These calculated values have been blurred a little, so none is exact.

At the approximate HSE06 with spin–orbit coupling level, the valence band offset ΔEv (positive if lower in In0.1875Al0.375Ga0.4375P) for the junction between GaP0.375As0.625 and In0.1875Al0.375Ga0.4375P on a (001) GaAs substrate is 0.37 eV.
For a complex of a phosphorus atom occupying a nitrogen lattice site and a fluorine atom occupying a nitrogen lattice site (PN–FN) in hexagonal gallium nitride, the approximate DFT (r2SCAN) (0/2+) level relative to the valence band maximum is 1.68 eV.
Approximate hybrid DFT (HSE06) puts the migration barrier in the (0 0 1) plane for diffusion of the Si_Ga-V_Ga complex in gallium nitride (GaN) (#186, wurtzite, doubly negative) at about 3.76 eV.
When a complex of substitutional tin and substitutional gold (SnSi–AuSi) in c-silicon is treated with approximate hybrid DFT (HSE06), the binding energy of the complex (positive means attraction) for neutral pair from neutral constituents is 0.25 eV.
According to approximate DFT (r2SCAN), the metastable (4+/5+) level relative to the valence band maximum for a complex of a hafnium atom occupying a zirconium lattice site and a carbon atom occupying an oxygen lattice site (HfZr–CO) in m-zirconia equals about 1.0 eV.
Result for substitutional C at the Ge site with 7 Ti and 1 Si neighbours (site 9) in the amorphous layer of the a-Ti0.33(Si,Ge)0.67/Si0.5Ge0.5 contact (sample 2), approximate r2SCAN (VASP, relaxed) level, segregation energy E_seg from the bulk: 0.00 eV.
